Machine-learning estimates, not calculations

estimated r2SCAN+rVV10 predicts that a RuO2(110) (P4_2/mnm)/SrTiO3(100) (Pm-3m) junction (remark: this method failed a lab check: work of separation) has a work of separation of 1.58 J/m². estimated r2SCAN+rVV10 predicts that a HfRu(111) (Pm-3m)/RbHoS2(10-14) (R-3m) junction (remark: this method failed a lab check: work of separation) has a work of separation of 1.66 J/m². estimated r2SCAN+rVV10 gives a TbHg(100) (Pm-3m)/Sr3V2O8(01-12) (R-3m) junction (remark: this method failed a lab check: work of separation) a work of separation of 1.46 J/m². estimated r2SCAN+rVV10 gives a NdOBr(001) (P4/nmm)/PbSe(100) (Fm-3m) junction a work of separation of 0.25 J/m². estimated r2SCAN+rVV10 predicts that a SrZn2As2(10-11) (P-3m1)/AlAs(110) (F-43m) junction has a work of separation of 0.52 J/m². estimated r2SCAN+rVV10 predicts that a CaTi2O4(001) (Cmcm)/FePd(001) (P4/mmm) junction has a work of separation of 2.6 J/m². estimated r2SCAN+rVV10 predicts that V(110) on SrO-ended SrTiO3(001) (cubic perovskite structure) (remark: this method failed a lab check: a work of adhesion's change between two substrates) has a work of separation of 1.44 J/m². estimated r2SCAN+rVV10 predicts that an Au(111) (Fm-3m)/LiI(100) (Fm-3m) junction (remark: this method failed a lab check: work of separation) has a work of separation of 0.5 J/m². estimated r2SCAN+rVV10 gives a TiGa3(001) (I4/mmm)/LaAlO3(01-12) (R-3c) junction (remark: this method failed a lab check: work of separation) a work of separation of 1.74 J/m². estimated r2SCAN+rVV10 gives a TeO2(100) (P4_12_12)/SnSe(111) (Cmcm) junction a work of separation of 0.36 J/m². estimated r2SCAN+rVV10 predicts that Fm-3m Ag(111) on P63/mmc CuS(0001) has a work of separation of 1.32 J/m². estimated r2SCAN+rVV10 gives P6/mmm YSi2(10-11) on P63/mmc Ti3AlC2(0001) a work of separation of 3.51 J/m². estimated r2SCAN+rVV10 gives a TaSb2(10-1) (C2/m)/Ta2N(0001) (P-31m) junction a work of separation of 2.65 J/m². estimated r2SCAN+rVV10 gives P6/mmm YCu5(10-10) on R-3m Ge4As2Te7(0001) (remark: this method failed a lab check: work of separation) a work of separation of 1.57 J/m². estimated r2SCAN+rVV10 gives a Zr(10-11) (P6_3/mmc)/Ti4O5(101) (I4/m) junction a work of separation of 3.5 J/m². estimated r2SCAN+rVV10 predicts that Pnnm RuSb2(101) on Fd-3m Ge(111) has a work of separation of 2.03 J/m².